# ML estimates for real and hypothetical materials

Formula & Space group & System & Theory & Remark & Result \\
\hline
amorphous Se-Te (31 at.% Te, balance Se) & - & - & ML-r2SCAN with HSE06's shift & a learned potential made the glass; this method failed a lab check & predicted Tauc gap 0.9 eV \\
C3H7N3O5 & C2/c & (11-2) surface, from the bulk band edges & ML-HSE06 & - & ionization energy 7.6 eV \\
InNb(PO4)2(SeO4) & Cc & - & ML-r²SCAN & - & mean electron effective mass 3 m_e \\
Ca$_3$Y on amorphous ZrO$_2$ & - & - & ML-r²SCAN & a learned potential made the glass; this method failed a lab check & effective work function 3.5 eV \\
amorphous tellurium lanthanum germanium oxide (La/(Te+La+Ge) = 0.32, Ge/(Te+La+Ge) = 0.1) & - & - & ML-r2SCAN+rVV10 & a learned potential made the glass & Young's modulus 48 GPa \\
BiScO$_3$/La$_{0.5}$Bi$_{0.5}$ScO$_3$ interface on SrTiO$_3$(001) & - & - & an ML model of a dielectric-dependent hybrid with spin–orbit coupling & this method failed a lab check & hole barrier from the first layer into the second 0.1 eV \\
rhombohedral AgPrTe$_2$(10$\bar{1}$4) surface & R$\bar{3}$m & from the bulk band edges & ML-HSE06 & 4f levels left out & ionization energy 4.9 eV \\
NbMnAs & Pnma & (102) surface & ML-RPBE & - & adsorption energy of H by RPBE -0.8 eV \\
Hf (0001) bonded to Sr-ended SrSnO$_3$ (010) (orthorhombic perovskite structure) & - & - & ML-r2SCAN+rVV10 with HSE06 band edges & - & electron barrier -0.2 eV \\
rhombohedral La$_6$V$_6$Cr$_2$Cu$_6$Ir$_3$(01$\bar{1}$8) surface & R3m & - & an ML model of the study of adsorption in HSE06 (starting from r2SCAN's structures) & - & adsorption energy of H2O by HSE06 -0.9 eV \\
monoclinic Rb$_3$LaBi$_2$S$_6$ & C2/m & - & ML-r²SCAN & - & shear modulus 23 GPa \\
AlAsSb (68.75% Sb)/AlPSb (81.25% Sb) interface on InAs(001) & - & - & ML-HSE06 with spin–orbit coupling & this method failed a lab check & hole barrier from the first layer into the second 0.0 eV \\